Estimates for ideal, clean interfaces

{"compound": "cubic RbF(100) covered by orthorhombic BaNb2O6(001)", "method": "ML-predicted r2SCAN+rVV10", "work of interfacial separation [J/m2]": 1.19}
{"compound": "SiO2(100) (P41212) covered by monoclinic Nb2Se3(10-1)", "method": "ML-predicted r2SCAN+rVV10", "remark": "this method failed a lab check: work of separation", "work of interfacial separation [J/m2]": 1.14}
{"compound": "tetragonal SrO2(001) covered by cubic KMgF3(100)", "method": "ML-predicted r2SCAN+rVV10", "work of interfacial separation [J/m2]": 0.45}
{"compound": "HfO2(011) (Pbca) covered by orthorhombic AlGaN2(100) [wurtzite (11-20)]", "method": "ML-predicted r2SCAN+rVV10", "work of interfacial separation [J/m2]": 2.07}
{"compound": "monoclinic ScNbO4(010) covered by hexagonal Cd(0001)", "method": "ML-predicted r2SCAN+rVV10", "remark": "this method failed a lab check: work of separation", "work of interfacial separation [J/m2]": 0.51}
{"compound": "cubic DyH2(111) covered by hexagonal WC(11-20)", "method": "ML-predicted r2SCAN+rVV10", "work of interfacial separation [J/m2]": 2.75}
{"compound": "tetragonal Zr5Te4(100) covered by hexagonal Sr(0001)", "method": "ML-predicted r2SCAN+rVV10", "work of interfacial separation [J/m2]": 0.71}
{"compound": "orthorhombic Sc2S3(001) covered by tetragonal Sn(100)", "method": "ML-predicted r2SCAN+rVV10", "remark": "this method failed a lab check: work of separation", "work of interfacial separation [J/m2]": 0.64}
{"compound": "K(110) on ZnO(11−20) (wurtzite structure)", "method": "ML-predicted r2SCAN+rVV10", "remark": "this method failed a lab check: a work of adhesion's change between two substrates", "work of separation (WoS) [J/m2]": 0.77}
{"compound": "monoclinic TaSe3(10-1) covered by hexagonal Ti2GaN(0001)", "method": "ML-predicted r2SCAN+rVV10", "work of interfacial separation [J/m2]": 2.63}
{"compound": "Pnma LaYO3(001) on I-42d CdSnAs2(110)", "method": "ML-predicted r2SCAN+rVV10", "work of interfacial separation [J/m2]": 1.27}
{"compound": "Im-3m Ir3Ge7(110) on I4/mmm Ba2SnO4(001)", "method": "ML-predicted r2SCAN+rVV10", "remark": "this method failed a lab check: work of separation", "work of interfacial separation [J/m2]": 0.96}
{"compound": "orthorhombic RuB2(001) covered by hexagonal TaS2(0001)", "method": "ML-predicted r2SCAN+rVV10", "work of interfacial separation [J/m2]": 2.02}
{"compound": "hexagonal NbGe2(0001) covered by hexagonal TaS2(0001)", "method": "ML-predicted r2SCAN+rVV10", "work of interfacial separation [J/m2]": 1.36}
{"compound": "tetragonal AgYTe2(001) covered by tetragonal Ca4As2O(001)", "method": "ML-predicted r2SCAN+rVV10", "work of interfacial separation [J/m2]": 0.46}
{"compound": "rhombohedral Ge4As2Te7(0001) covered by cubic Na2Se(111)", "method": "ML-predicted r2SCAN+rVV10", "work of interfacial separation [J/m2]": 0.25}
{"compound": "Fm-3m NiSi2(110) on Cc Cu2GeSe3(010)", "method": "ML-predicted r2SCAN+rVV10", "remark": "this method failed a lab check: work of separation", "work of interfacial separation [J/m2]": 1.36}
{"compound": "cubic SiC2N4(110) covered by monoclinic ZrTe3(10-1)", "method": "ML-predicted r2SCAN+rVV10", "remark": "this method failed a lab check: work of separation", "work of interfacial separation [J/m2]": 0.31}
{"compound": "GaSe(0001) (P-6m2) covered by cubic Ti3AlN(111)", "method": "ML-predicted r2SCAN+rVV10", "remark": "this method failed a lab check: work of separation", "work of interfacial separation [J/m2]": 1.11}
{"compound": "cubic LuRh2(111) covered by cubic Nb(110)", "method": "ML-predicted r2SCAN+rVV10", "work of interfacial separation [J/m2]": 5.01}
{"compound": "R-3m NaYS2(10-14) on Pna21 BiInO3(110)", "method": "ML-predicted r2SCAN+rVV10", "work of interfacial separation [J/m2]": 0.8}
{"compound": "I4/mmm SrGa4(103) on Pm-3m FeRh(110)", "method": "ML-predicted r2SCAN+rVV10", "work of interfacial separation [J/m2]": 2.43}
{"compound": "P6/mmm NdGa2(0001) on I-42m Zr3GeO8(001)", "method": "ML-predicted r2SCAN+rVV10", "remark": "this method failed a lab check: work of separation", "work of interfacial separation [J/m2]": 2.76}
{"compound": "cubic NdMg2(111) covered by cubic PdCu3(111)", "method": "ML-predicted r2SCAN+rVV10", "work of interfacial separation [J/m2]": 2.68}
{"compound": "Al(111)–SrO(110) interface", "method": "ML-predicted r2SCAN+rVV10", "remark": "this method failed a lab check: a work of adhesion's change between two substrates", "work of separation (WoS) [J/m2]": 1.61}
{"compound": "trigonal TiS2(0001) covered by orthorhombic BiTi8O7(010)", "method": "ML-predicted r2SCAN+rVV10", "remark": "this method failed a lab check: work of separation", "work of interfacial separation [J/m2]": 1.23}
{"compound": "cubic GdSb(100) covered by tetragonal Fe2B(001)", "method": "ML-predicted r2SCAN+rVV10", "work of interfacial separation [J/m2]": 2.6}
{"compound": "tetragonal IrO2(110) covered by cubic LaCd(100)", "method": "ML-predicted r2SCAN+rVV10", "work of interfacial separation [J/m2]": 4.9}
{"compound": "rhombohedral Ti8C5(0001) covered by cubic AcH2(110)", "method": "ML-predicted r2SCAN+rVV10", "work of interfacial separation [J/m2]": 1.76}
{"compound": "cubic ThTe(110) covered by rhombohedral Ti5Al2C3(0001)", "method": "ML-predicted r2SCAN+rVV10", "work of interfacial separation [J/m2]": 2.6}
{"compound": "Fm-3m YB12(100) on P6/mmm YB2(11-20)", "method": "ML-predicted r2SCAN+rVV10", "work of interfacial separation [J/m2]": 3.59}
{"compound": "tetragonal CoSn2(110) covered by tetragonal Ir3Si(110)", "method": "ML-predicted r2SCAN+rVV10", "work of interfacial separation [J/m2]": 3.62}